Approximate values from a learned model for known or invented materials (not first-principles results).

ML-r2SCAN+rVV10 predicts that Nb7Cd4Se18 (R-3) has a density of 6.06 g/cm3.
ML-DFT-r2SCAN predicts that Co4Fe8Rh (C2/m) has a spin polarization of the density of states at the Fermi level of -52 %.
ML-r2SCAN+rVV10 predicts that Sr2H25C24N7O14 (P21/c) has a predicted smallest direct band-gap energy Eg,dir of 2.75 eV.
ML-DFT-r2SCAN gives LiBa4B10O18BrF2 (P21/c) a splitting between the lowest and second-lowest conduction bands of 0.15 eV.
ML-DFT-r2SCAN gives SrOs2In2 (P4/nmm) a ħω of the lowest plasmon of 12.3 eV.
ML-r2SCAN with HSE06 band edges gives the AlGaN2 (10-10)–K interface (remark: this method failed a lab check) a p-type SBH of 2.52 eV.
ML-r2SCAN+rVV10 predicts that BaSr2SbP (P4mm) (T = 300 K) has a κL of 1.87 W/mK.
ML-r2SCAN, against HSE06's band edges predicts that an interstitial hydrogen atom (H_i) in ordered Ba0.5Sr0.5O (R-3m) has a deepest defect level measured from the nearest band edge of 0.89 eV.